Crystal; Theory; Remark; Electron barrier height [eV]
Sc2Pt/Cd2SeTe(110) Schottky contact; ML-r2SCAN with HSE06 band edges; this method failed a lab check; -0.36
ScPd3 on Ge(110); ML-r2SCAN with HSE06 band edges; this method failed a lab check; 0.54